Approximate values: calculated results with some random noise added.

The predicted charge-state transition level (+5/-1) referenced to the VBM for C on O's site next to Ta on Zr's site in monoclinic ZrO2 (P21/c), using approximate HSE, is about 3.03 eV.
The E_seg per defect obtained with approximate r²SCAN for the C-segregated Σ5(310) boundary in Mo (interstitial position 2) is -2.1 eV.
Going by approximate HSE, the charge-state transition level (+1/0) under the CBM for a substitutional Ge impurity at the Ga site paired with a Ga monovacancy in beta-Ga2O3 (C2/m, No. 12) (remark: the host may rearrange around Ge_Ga–v_Ga(+1)) should be about 3.40 eV.
The value we adopt for the approximate HSE binding energy of the complex for neutral defects (isolated defects minus complex) of substitutional B paired with substitutional N in C (Fd-3m, No. 227) is 5.51 eV.
Evaluating the unrelaxed W_sep for Ti3Nb on amorphous ZrO2 (remark: a learned potential made the glass) with approximate r²SCAN gives 4.59 J m-2.
Evaluating the charge-state transition level (0/-1) referenced to the VBM for a substitutional Al impurity at the Hf site paired with an O monovacancy in monoclinic HfO2 with approximate PBE0 gives 4.63 eV.
Going by approximate r²SCAN, the binding energy of the complex for (Al_Hf-Al_Hf)^{0} from Al_Hf^{0} + Al_Hf^{0} (isolated defects minus complex) for a substitutional Al impurity at the Hf site paired with a substitutional Al impurity at the Hf site in HfZrO4 (Pc, No. 7, ordered alloy structure) (remark: the host may rearrange around Al_Hf–Al_Hf(0)) should be about 0.39 eV.
For V_Ti-mediated Co_Ti diffusion in Ti (P63/mmc, No. 194, hcp) (remark: The search reached its limit of time before it had tried every likely hop, so a lower path is likelier than usual), the formation energy of a vacancy expected from approximate r²SCAN is about 2.71 eV.
Evaluating the segregation energy from bulk Si for selenium occupying the silicon site at the interface of GaP grown on (001)-oriented silicon (at a coverage of 0.84 × 10¹⁴ atoms cm⁻²) with approximate r²SCAN gives about -0.16 eV.
The predicted energy of segregation from the bulk for the P-doped a-Ti0.50Si0.50/Si contact (sample 3, dopant on Si site 1 in plane 5, with 4 Si neighbors), using approximate r2SCAN (VASP, relaxed, k points: 4), is about 0.1 eV.
Q: What is the approximate r²SCAN highest transition state energy for dopant hopping for V_Ti-mediated Ge_Ti diffusion in TiC (Fm-3m, No. 225, rock-salt) (remark: The search reached its limit of time before it had tried every likely hop, so a lower path is likelier than usual; The C atoms round a vacancy of Ti can bond to each other in many ways, of which a search meets only some)? A: about 2.33 eV.
With the approximate HSE functional, the binding energy of the complex for (N_B-V_B)^{0} from N_B^{+1} + V_B^{-1} (isolated defects minus complex) for a N-on-B antisite defect paired with a B monovacancy in h-BN (P63/mmc, No. 194) (remark: v_B can rearrange into a lower defect) works out to about 2.67 eV.
The value we adopt for the approximate r²SCAN metastable charge-state transition level (-1/-2) referenced to the VBM of a substitutional O impurity at the As site paired with a substitutional Si impurity at the Ga site in ZB GaAs (remark: O_As–Si_Ga(-2) has rearranged away from the named sites) is 0.95 eV.
For reference, the approximate r2SCAN+rVV10 with HSE06 band edges electron injection barrier for Cr2AlC(0001) deposited on LaTaO4(001) (remark: this method failed a lab check: a barrier's change between two metals on one substrate) is 1.52 eV.
With the approximate HSE functional, the binding energy of the complex for neutral defects (isolated defects minus complex) for a substitutional Hf impurity at the In site paired with a substitutional Mg impurity at the Zn site in InGaZnO4 (P2/m, No. 10, ordered alloy structure) works out to about -0.04 eV.
[approximate HSE] The binding energy of the complex for neutral defects (isolated defects minus complex) for substitutional As paired with substitutional Sb in diamond cubic Si (Fd-3m, No. 227) is about 0.33 eV.
For reference, the approximate r2SCAN+rVV10 with HSE06 band edges valence band discontinuity ΔEv (positive if higher in the bottom layer) for a MoO3/WSe2 heterobilayer (remark: unreliable, as it has next to no gap; this method failed a lab check: barrier for holes) is 2.61 eV.
For reference, the approximate HSE E(solute at interface) − E(solute in bulk In0.5Ga0.5As) for Mg in place of Ga or In at the interface of In0.5Ga0.5As on InP(001) (1.43×10¹⁴ per cm²) is 0.06 eV.
